Estimates for ideal, clean interfaces

P-3m1 Sc2C(0001) on P4/mmm Ba2Nb5O9(001) was studied in estimated r2SCAN+rVV10, where its work of separation equals 2.42 J/m². Within estimated r2SCAN+rVV10, LaPO4(001) (monazite structure) covered by Sb(0001) (remark: this method failed a lab check: a work of adhesion's change between two substrates) is found to have a work of separation of 0.32 J/m². Within estimated r2SCAN+rVV10, La2Si2O7(001) covered by ErMg(111) (remark: this method failed a lab check: work of separation) is found to have a work of separation of 2.07 J/m². BaF2(111) covered by Tm2O2S(0001) was studied in estimated r2SCAN+rVV10, where its work of separation equals 0.72 J/m². Pd2Si(10−11) (Fe2P structure) covered by Ti(0001) was studied in estimated r2SCAN+rVV10 (remark: this method has passed no lab check, and failed one on pairs that react), where its work of separation equals 3.99 J/m². TaN-terminated TaN(11−21) (ε-TaN structure) covered by Ti(0001) was studied in estimated r2SCAN+rVV10 (remark: this method has passed no lab check, and failed one on pairs that react), where its work of separation equals 4.34 J/m². I41/amd Zr9S2(101) on P21/c MoO2(10-1) was studied in estimated r2SCAN+rVV10, where its work of separation equals 3.57 J/m². Within estimated r2SCAN+rVV10, Fm-3m Pt(111) on I-42d CuInTe2(110) (remark: this method failed a lab check: work of separation) is found to have a work of separation of 1.98 J/m².